# Estimates from a network trained on simulations for real and hypothetical materials (not calculations)

Compound, Space group, Case, Theory, Remark, Result
single-layer arsenene/Zn(0001), -, -, ML-r2SCAN+rVV10 with HSE06 band edges, this method failed a lab check, electron barrier 0.64 eV
CuZn(110)/TiO2(100) (rutile structure) stack, -, -, ML-r2SCAN+rVV10 with HSE06 band edges, -, electron barrier 0.29 eV
HfO2–ZnTi interface, -, -, ML-DFT-r2SCAN, a learned potential made the glass; this method failed a lab check, effective work function 3.66 eV
ordered GeTe0.8S0.2, #139, -, "ML-HSE06 with spin-orbit coupling where it matters, over all directions", -, electron effective mass 0.161 m_e
LaYCuTiO6, P-1, -, ML-r2SCAN+U, without LO-TO splitting, highest zone-center phonon 719 cm-1
Ca1 In2 Se4, #97, -, ML-r2SCAN+rVV10, -, bulk modulus 36.6 GPa
BiSiF7, P21, -, ML-DFT-r2SCAN, -, electron effective mass 1.34 m_e
In2 Mg1 Pt2 Zr1, #25, -, ML-DFT-r2SCAN, -, formation energy -0.77 eV/atom
Pd3InAs3, P21, (100) surface, ML-r2SCAN+rVV10, -, work function 4.82 eV
amorphous B50In50 oxide, -, -, ML-r2SCAN+rVV10, a learned potential made the glass, density 4.91 g/cm³
ScPt3 contact to GaN(10-10), -, -, ML-r2SCAN with HSE06 band edges, this method failed a lab check, electron barrier 1.04 eV
Cu6 Hf1 Sc1, #25, -, ML-DFT-r2SCAN, -, formation energy -0.16 eV/atom
(10-14)-oriented Ge1 Mg2 Ni3 surface, #166, -, ML-DFT-r2SCAN, -, surface energy 1.70 J/m2
NbSi2(10-10) (P6222) deposited on BaNb2O6(021) (C2221), -, -, ML-r2SCAN+rVV10, this method failed a lab check, work of separation 1.39 J/m²
Ce2 Co1 Cs2 O12 W2, #194, -, ML-DFT-HSE06, -, predicted band gap 2.55 eV
C24H20Cl4O4, #2, -, ML-DFT-HSE06, -, predicted band gap 4.02 eV